Machine-learning estimates, not calculations

surrogate HSE06 gives C on O's site next to Se on O's site in wurtzite ZnO [P63mc] an Eb (n-type limit, EF = Ec, > 0 is attractive) of 0.35 eV.
ML-HSE06 predicts that interstitial Cu next to interstitial H in diamond cubic Si [Fd-3m] has an Eb (EF = Ev + Eg/2, > 0 is attractive) of 0.84 eV.
surrogate HSE06 gives a Mn–Mn defect pair (Mn_Zr–Mn_i) in baddeleyite (O2Zr) (remark: shallow levels aren't counted) a (4+/3+) level relative to the valence band maximum of 0.83 eV.
ML-HSE06 predicts that a P–C defect pair (P_In–C_i) in zinc-blende InP [No. 216] (remark: shallow levels aren't counted) has a (+/0) level relative to the valence band maximum of 0.77 eV.
estimated HSE06 predicts that an Al–Mn defect pair (Al_Si–Mn_i) in sinoite (N2OSi2) (remark: shallow levels aren't counted) has a (0/-) level relative to the valence band maximum of 4.73 eV.
ML-HSE06 gives a C–K defect pair (C_Si–K_Si) in β-N4Si3 an Eb (C_Si²⁻ + K_Si³⁻ → (C_Si-K_Si)⁵⁻, > 0 is attractive) of -0.41 eV.
ML-estimated HSE06 predicts that a Ga–N defect pair (Ga_Si–N_i) in zinc-blende Si0.5Ge0.5 [No. 216] (ordered alloy phase) has an Eb (EF = Ev + Eg/2, > 0 is attractive) of 0.17 eV.
ML-estimated HSE06 predicts that a B–Pt defect pair (B_Si–Pt_Si) in 4H-CSi (remark: shallow levels aren't counted) has a (+/0) level relative to the valence band maximum of 0.4 eV.
ML-estimated HSE06 predicts that a Se–F defect pair (Se_S–F_i) in 2H-MoS2 has an Eb (neutral pair from neutral constituents, > 0 is attractive) of -0.03 eV.
ML-HSE06 predicts that Al on In's site next to a vacancy of O in InGaZnO4 [P2/m] (an ordered alloy) has an Eb (Al_In⁰ + V_O²⁺ → (Al_In-V_O)²⁺, > 0 is attractive) of 0.29 eV.
ML-HSE06 gives a P–Ta defect pair (P_N–Ta_Ga) in alpha-GaN (remark: shallow levels aren't counted) a (+/0) level relative to the valence band maximum of 2.83 eV.
estimated HSE06 gives a H–Li defect pair (H_i–Li_i) in cubic O3Y2 [No. 206] an Eb (neutral pair from neutral constituents, > 0 is attractive) of 4.02 eV.
estimated HSE06 predicts that an Ag–P defect pair (Ag_Si–P_Si) in α-quartz O2Si (remark: shallow levels aren't counted) has a (+/0) level relative to the valence band maximum of 0.96 eV.
estimated HSE06 predicts that Be on Al's site next to Fe on Al's site in α-Al2O3 [R-3c] has an Eb (EF = Ev + Eg/2, > 0 is attractive) of 0.21 eV.
ML-HSE06 predicts that Ge on C's site next to interstitial Co in C [Fd-3m] has an Eb (Ge_C⁰ + Co_i⁻ → (Ge_C-Co_i)⁻, > 0 is attractive) of 0.69 eV.
estimated HSE06 predicts that a N–P defect pair (N_O–P_O) in monoclinic HfO2 [No. 14] (remark: shallow levels aren't counted) has a (8+/6+) level's depth below the conduction band minimum of 5.25 eV.
ML-estimated HSE06 gives a Sb–Fe defect pair (Sb_Sc–Fe_i) in cubic O3Sc2 an Eb (Sb_Sc²⁺ + Fe_i²⁺ → (Sb_Sc-Fe_i)⁴⁺, > 0 is attractive) of -0.94 eV.
ML-HSE06 gives N on O's site next to Sn on Ga's site in β-Ga2O3 [C2/m] an Eb (N_O⁰ + Sn_Ga⁺ → (N_O-Sn_Ga)⁺, > 0 is attractive) of -0.01 eV.
surrogate HSE06 gives a complex of Mn replacing B and vanadium at an interstitial site in hexagonal BN (remark: shallow levels aren't counted) a (2+/+) level relative to the valence band maximum of 0.68 eV.
ML-predicted HSE06 gives a S–Ni defect pair (S_Ge–Ni_i) in diamond-cubic Ge [No. 227] (remark: shallow levels aren't counted) a (+/0) level relative to the valence band maximum of 0.25 eV.
estimated HSE06 predicts that Be on Ge's site next to interstitial vanadium (V, which isn't a vacancy) in alpha-quartz GeO2 [P3121] has an Eb (Fermi level at the host's own trapped hole's level, > 0 is attractive) of 1.25 eV.
ML-HSE06 predicts that a W–vacancy defect pair (W_Ga–V_Ga) in ZB AsGa (remark: shallow levels aren't counted) has a (-/2-) level relative to the valence band maximum of 1.04 eV.
estimated HSE06 gives a Te–Be defect pair (Te_O–Be_i) in hafnon (HfO4Si) an Eb (Te_O⁰ + Be_i²⁺ → (Te_O-Be_i)²⁺, > 0 is attractive) of 0.55 eV.
ML-predicted HSE06 predicts that Mn on In's site next to interstitial O in bixbyite In2O3 [Ia-3] has an Eb (Mn_In⁺ + O_i⁺ → (Mn_In-O_i)²⁺, > 0 is attractive) of 0.31 eV.